A fitted model's guesses for real and hypothetical materials (not first-principles results):

With ML-r2SCAN+rVV10, we obtain for the (010) orthorhombic Mg3 Te4 Tl2 surface (Ibam) a surface energy σ of 0.28 J m-2.
With ML-r2SCAN, we obtain for the (10-10) hexagonal Ba5 Br2 O9 Ru2 surface (P6_3/mmc) a surface energy σ of 0.54 J m-2.
Calculations on the (001) orthorhombic Br3 Cs2 O3 Re1 surface (Pnma) with ML-r2SCAN+rVV10 yield a surface energy σ of 0.20 J m-2.
With ML-r2SCAN+rVV10, we obtain for the (0001) rhombohedral Br2 Cl3 Cu2 surface (R-3m) a surface energy σ of 0.12 J m-2.
Calculations on the (22-1) monoclinic Cu8 Fe2 O3 surface (C2/m) with ML-r2SCAN yield a surface energy σ of 0.96 J m-2.
With ML-r2SCAN, we obtain for the (101) tetragonal B3 Zr5 surface (I4/mcm) a surface energy σ of 1.99 J m-2.
With ML-r2SCAN+U, we obtain for the (131) monoclinic O6 V3 Y2 surface (C2/m) a surface energy σ of 1.16 J m-2.
With ML-r2SCAN, we obtain for the (103) tetragonal Cu1 Ge1 Sn1 Te4 Zn1 surface (I-4) a surface energy σ of 0.24 J m-2.